Estimated by a model fitted to DFT

According to surrogate r2SCAN+rVV10, the VB2(10-12)/Sr4As2O(001) interface (remark: this method failed a lab check: work of separation) has an interfacial work of separation of 1.55 J/m2.
According to surrogate r2SCAN+rVV10, the Ni3Sn4(100)/SrCO3(001) interface (remark: this method failed a lab check: work of separation) has an interfacial work of separation of 1.02 J/m2.
According to surrogate r2SCAN+rVV10, the MoSi2(110)/NdHg(100) interface has an interfacial work of separation of 2.73 J/m2.
At the surrogate r2SCAN+rVV10 level, the Mo3Ga(110)/Cu3Sn(100) interface shows an interfacial work of separation of 3.71 J/m2.
According to surrogate r2SCAN+rVV10, P-3m1 PtS2(0001) on Pm-3m BaZrO3(100) has an interfacial work of separation of 0.52 J/m2.
According to surrogate r2SCAN+rVV10, the NiAl(111)/Al(110) interface has an interfacial work of separation of 3.62 J/m2.
According to surrogate r2SCAN+rVV10, Pm-3m Sc3InN(110) on I-42m Cu2CdGeTe4(103) (remark: this method failed a lab check: work of separation) has an interfacial work of separation of 2.19 J/m2.
According to surrogate r2SCAN+rVV10, Al(111) on Nb2C(01−12) (anti-CdI2 structure) (remark: this method has passed no lab check, and failed one on pairs that react) has an interfacial work of separation of 3.27 J/m2.
According to surrogate r2SCAN+rVV10, P42/mnm RuO2(110) on C2/m Ca3V2O8(100) (remark: this method failed a lab check: work of separation) has an interfacial work of separation of 0.79 J/m2.
According to surrogate r2SCAN+rVV10, the ZrTe(10-10)/Ta2N(0001) interface has an interfacial work of separation of 2.41 J/m2.
According to surrogate r2SCAN+rVV10, the AuSn4(010)/PtGe2(010) interface has an interfacial work of separation of 1.31 J/m2.
According to surrogate r2SCAN+rVV10, a Pt(001)/LaInO3(001) stack (remark: this method failed a lab check: a work of adhesion's change between two substrates) has an interfacial work of separation of 1.83 J/m2.
At the surrogate r2SCAN+rVV10 level, Ta(110) on WO3(010) (monoclinic tungsten trioxide structure) (remark: this method failed a lab check: a work of adhesion's change between two substrates) shows an interfacial work of separation of 2.9 J/m2.
According to surrogate r2SCAN+rVV10, the ThRh3(111)/ScAlO3(110) interface (remark: this method failed a lab check: work of separation) has an interfacial work of separation of 1.63 J/m2.
At the surrogate r2SCAN+rVV10 level, the Li(110)/V3B2(100) interface shows an interfacial work of separation of 2.45 J/m2.
At the surrogate r2SCAN+rVV10 level, the IrSi(011)/Nb3S4(11-20) interface shows an interfacial work of separation of 1.33 J/m2.